Estimates, from a fitted model

For each compound: ML-estimated band gap energy [eV]; ML-estimated high-frequency dielectric constant; ML-estimated dielectric constant; ML-estimated Debye temperature [K]
Cd0.87Zn0.13S | 2.53 5.2 8.6 227
GaAg2AlS4 | 3.00 5.4 7.9 264
BaSiGa2Se6 | 2.82 6.1 12.5 220
CaFeS3O8 | 3.27 3.1 7.5 380
Al2InSb3 (Cc, monoclinic) | 1.36 11 13.4 258
Ag2SrBr4 (I-4, tetragonal) | 3.39 3.8 9.3 141
Cd0.99Sr0.01BiBrO2 | 2.85 4.9 20.9 195
Ti3GeO8 | 3.16 5.5 40.2 668
CoSbS0.25Se0.75 (Pbca, orthorhombic) | 0.40 20 29.5 372
Al4P4Pd | 1.53 10 14.4 421
NbCu3S3Se | 2.39 5.9 6.4 282
Ta2H15Br7N6 | 2.89 3.4 6.1 195
Ga6O10Pt | 3.36 4.1 12.5 496
VCu3AgSe4 | 1.07 8 9.5 223
NbCo0.01Cu0.99O3 | 1.89 5.3 17.3 321
Sr0.98Ca0.02ZnSO | 3.48 4.2 10.3 332